Estimates, from a fitted model

Columns: ML-estimated characteristic Debye temperature [K]; ML-estimated heat conductivity [W/(m K)]
SrReF$_6$ (strontium rhenium fluoride) is 270, 1.27
LaFeAsO$_{0.9}$F$_{0.1}$ is 310, 3.07
intermetallic Nb$_{0.96}$V$_{0.04}$ is 270, 37.1
Sr2Co3(VO)2 is 320, 3.39
intermetallic Ta$_2$Au$_{17}$ is 160, 37.0
PtSb1.4Ge0.6 is 260, 3.87
TaFNi is 320, 8.1
SrZnGe (strontium zinc germanide) is 290, 2.79
CoSbO is 410, 6.3
DyRuSi (dysprosium ruthenium silicide) is 300, 10.2
K$_3$ErAl$_2$As$_4$ (potassium erbium aluminum arsenide) is 220, 1.20
LaNbGe (lanthanum niobium germanide) is 250, 3.72
NdRhCo4 is 300, 16.8
RbAu$_4$S$_2$ (rubidium gold sulfide) is 100, 0.64
NbAgTe$_5$ (niobium silver telluride) (#63) is 160, 9.0
Cs$_3$P$_7$ (cesium phosphide) is 150, 1.06
GeFe$_6$ is 390, 20.1
intermetallic Sn$_{0.91}$Pb$_{0.09}$ is 170, 20.3
intermetallic Ce$_3$Sn$_4$Ru$_3$ (#220) is 230, 1.73
intermetallic RuPt$_2$ is 360, 86
ZnCuAsF is 250, 8.4
Ga$_7$Sb$_2$H$_9$Ag$_2$ is 220, 2.05
intermetallic SnRh$_2$Mo is 300, 21.2
intermetallic La$_2$In$_5$Pd$_3$ is 210, 17.7